CaNiGeSi2 in No. 107 / ML-r²SCAN / G 54 GPa
CaBeO2 in No. 143 / ML-HSE06 / estimated bandgap energy 6.25 eV
SnHg7H14Cl2 in Pmn21 / ML-r²SCAN / electron band mass 0.52 mₑ
AgCuS(100) (Cmcm) on SrV2O6(100) (Pnma) / ML-r2SCAN+rVV10 (remark: this method failed a lab check) / work of separation W_sep 0.36 J m⁻²
Ba2CaTe3 in No. 164, Zn dopant on a Ca site, in the growth regime where the defect forms most readily / ML-r2SCAN+rVV10 with HSE06 band edges (remark: further charges may be stable) / formation energy for EF in the middle of the band gap 1.25 eV
Ba24AuMo7O48 in No. 2 / ML-r²SCAN (remark: without LO-TO splitting) / top zone-centre optical mode 802 cm⁻¹
RhTa6 in Cmcm / ML-r²SCAN / free-carrier plasma frequency 4.79 eV
NaLaFeBr6 in No. 102 / ML-r2SCAN+U / electron band mass 25.8 mₑ